{"compound": "Ba2Ni3AlSi4", "space_group": "P-4m2", "method": "ML-DFT-r2SCAN", "lowest bare plasma energy over all polarisations [eV]": 2.65}
{"compound": "ScIrZn", "space_group": "Imma", "method": "ML-DFT-r2SCAN", "lowest bare plasma energy over all polarisations [eV]": 3.80}
{"compound": "Ni2Sc3Ag", "space_group": "P4/mmm", "method": "ML-DFT-r2SCAN", "lowest bare plasma energy over all polarisations [eV]": 5.14}
{"compound": "Mn5Co8Bi2Rh5", "space_group": "P4_2/nnm", "method": "ML-DFT-r2SCAN", "lowest bare plasma energy over all polarisations [eV]": 3.26}
{"compound": "ScMoGa", "space_group": "Amm2", "method": "ML-DFT-r2SCAN", "lowest bare plasma energy over all polarisations [eV]": 2.16}
{"compound": "SrPd6Mg6", "space_group": "Immm", "method": "ML-DFT-r2SCAN", "lowest bare plasma energy over all polarisations [eV]": 4.13}
{"compound": "BaCa2Ga4", "space_group": "Immm", "method": "ML-DFT-r2SCAN", "lowest bare plasma energy over all polarisations [eV]": 2.12}
{"compound": "SrY2", "space_group": "I4_1/amd", "method": "ML-DFT-r2SCAN", "lowest bare plasma energy over all polarisations [eV]": 1.40}
{"compound": "ErCu2Ga2", "space_group": "I4/mmm", "method": "ML-DFT-r2SCAN", "lowest bare plasma energy over all polarisations [eV]": 6.14}
{"compound": "La3Ca2Rh2", "space_group": "C2/m", "method": "ML-DFT-r2SCAN", "lowest bare plasma energy over all polarisations [eV]": 2.08}
{"compound": "CoGe3Sb4AsIr5", "space_group": "Pm", "method": "ML-DFT-r2SCAN", "lowest bare plasma energy over all polarisations [eV]": 1.81}
{"compound": "BaZn5Sn7", "space_group": "Imm2", "method": "ML-DFT-r2SCAN", "lowest bare plasma energy over all polarisations [eV]": 4.57}
{"compound": "MnFe2Pt", "space_group": "I4/mmm", "method": "ML-DFT-r2SCAN", "lowest bare plasma energy over all polarisations [eV]": 4.34}
{"compound": "ZrTaAlC", "space_group": "P-3m1", "method": "ML-DFT-r2SCAN", "lowest bare plasma energy over all polarisations [eV]": 2.43}
{"compound": "Au2PtGe", "space_group": "P4/mmm", "method": "ML-DFT-r2SCAN", "lowest bare plasma energy over all polarisations [eV]": 5.01}
{"compound": "CrAu6Al", "space_group": "I4/mmm", "method": "ML-DFT-r2SCAN", "lowest bare plasma energy over all polarisations [eV]": 5.03}